The numbers that follow are not calculations or measurements: all are machine-learned estimates of what the specified method would give. Some random noise has been added.

For a system consisting of Mg(0001) on MoB2(10-14) (rhombohedral MoB2 structure) with 2.6 atoms/nm² of Mn between them (remark: not checked against measurements), the ML-r2SCAN work of separation (relaxed separated slabs minus the joined interface, per unit area, with the impurity on its preferred side) is about 2.6 J/m².
The ML-HSE06 result for the neutral complex binding energy of zinc-blende ZnS containing Nb at an interstitial site and Sc on the Zn sublattice as nearest neighbours is about 1.4 eV.
The ML-r2SCAN data give the interface segregation energy (referenced to the dopant inside the semiconductor, negative if the best interface site attracts it) for the Na interstitial placed at the Rh-on-Si(111) interface (remark: an idealized interface) as -2.4 eV.
[ML-r2SCAN+rVV10] The interfacial work of separation for Pd(001) in contact with MoO2(100) (tugarinovite structure) across an interface containing 7.9 F atoms per square nanometre (remark: this method has passed no lab check, and failed one on pairs that react) is 0.8 J/m2.
The work of separation (relaxed separated slabs minus the joined interface, per unit area, with the impurity on its preferred side) for spinel-type MgGa2O4(001) covered first with N impurities at 1.0e15 cm⁻² and then with Co(0001) (remark: this method failed a lab check: a work of adhesion's change between two substrates), according to ML-r2SCAN+rVV10, is about 0.62 J/m2.
System: Fe at a site normally held by Ge paired with S occupying one Si site at nearest-neighbour distance in SiGe, ordered as zinc blende (the real alloy is random); functional: ML-HSE06; neutral complex binding energy: about 1.9 eV.
The ML-HSE06 binding energy (separated minus paired, all defects neutral) for the nearest-neighbour pair of the F_Si substitutional defect and one N atom in an interstitial position in SiGe, ordered as zinc blende (the real alloy is random) is 2.2 eV.
What does ML-HSE06 give for the pair dissociation energy (energy needed to split the neutral pair into isolated neutral defects) of Ta occupying one W site and Mn at an interstitial site in adjacent positions in the WSe2 (P63/mmc) lattice? 1.3 eV.
At the ML-r2SCAN level, the relaxed separation work for Ta(110) deposited over B at a dose of 4.6e14 cm^-2 on baddeleyite-type HfO2(-111) (remark: not checked against measurements) is 1.27 J/m².
The neutral binding energy (referenced to the two isolated neutral defects, positive if pairing is favoured) that ML-HSE06 assigns to Si3N4 (P63/m) containing an extra Nb atom between lattice sites and H at a site normally held by N as nearest neighbours is about 2.7 eV.
Modelling the complex formed when an extra Ag atom between lattice sites joins the B4V complex in germanium (remark: all defects neutral) with ML-HSE06, one finds that the interstitial-to-cluster binding energy is 3.53 eV.
The binding energy (energy released when two neutral defects form a neutral pair) that ML-HSE06 assigns to the 1NN complex of a vacancy on the C sublattice with Bi at a site normally held by Si in 3C-SiC is about 3.3 eV.
In ML-HSE06, the pair binding energy (neutral charge states, negative if unbound) associated with a substitutional Ag atom and an extra Nb atom between lattice sites side by side in Ge is 2.1 eV.
